These calculated values have been blurred a little, so none is exact

[approximate HSE06] ordered Hf0.5Zr0.5O2 (Pc), zirconium–oxygen divacancy, modeled as an ordered alloy (remark: v_O–v_Zr(-6) may not be converged; v_Zr can rearrange into a lower defect): association energy (energy cost of separating the pair) for (v_{O}–v_{Zr})^{-6} formed from v_{O}^{-2} + v_{Zr}^{-4} = -0.48 eV
[approximate HSE06] α-alumina (R-3c), interstitial Cu complexed with C substituting for O (remark: C_O–Cu_i(+8) may not be converged; C_O(+6) may not be converged; a level of C_O–Cu_i may be missing): association energy (energy cost of separating the pair) for (C_{O}–Cu_{i})^{+8} formed from C_{O}^{+6} + Cu_{i}^{+2} = -3.36 eV